formula, space group, system, method, result
Sr3Pr2Nb3RhPb3O18, R3m, -, ML-r2SCAN+rVV10, bulk modulus K 145 GPa
BeAlON, Pca21, "neutral Al vacancy, Al-rich", ML-r²SCAN, energy of formation 9.56 eV
Y3IrC4 (100), C2/m, -, ML-r2SCAN+rVV10, E_vac − E_F 3.19 eV
MnRhZn6 (103), P4/mmm, -, ML-RPBE, RPBE-calculated oxygen adsorption energy ΔE_O* 0.04 eV